Estimates, from a fitted model

Ni3Bi2 has an ML-estimated resistivity that is 61 μΩ cm.
Recall that the ML-estimated incompressibility of TmH3 is 100 GPa.
The ML-estimated band gap of ZnAl2PbS5 is generally given as 2.76 eV.
At room temperature the ML-estimated bandgap of Li0.2ZnTe1.9P0.1 is approximately 1.29 electron volts.
We take the ML-estimated band gap of Sr0.03Ba1.97InSbSe5 to be 2.0 electron volts.
In addition, the ML-estimated bulk modulus of AlNH12C3 is 6.8 GPa.
Al3Sb2H18I9N3 has an ML-estimated direct band gap of 3.1 electron-volts at room temperature.
Per our discussion, Mn3Mo2As4O20 (P21/c) has an ML-estimated mean atomic volume of 13.48 Å³.
Summary
Ba0.18K0.82Fe2As2
ML-estimated isotropic shear modulus: 26.3 GPa
Ba3Ga2O5Br2's room-temperature ML-estimated volume per atom is 20.7 Å^3.
The ML-estimated volume per atom V₀ of LaRhGe2, for what it's worth, is 20.4 Å³ per atom.
The accepted ML-estimated thermal conductivity of GaS3 (P21/m) is 3.2 W m⁻¹ K⁻¹.
For comparison, CeFe4Si12 has an ML-estimated incompressibility of 169 GPa.
The accepted ML-estimated forbidden gap of Cs3Ba4O9 is 4.74 electron volts.
At room temperature the ML-estimated formation enthalpy of VGa3 is approximately -0.18 eV/atom.
Correction: the ML-estimated melting temperature of Cs2Sn(AsSe3)2 is 830 K.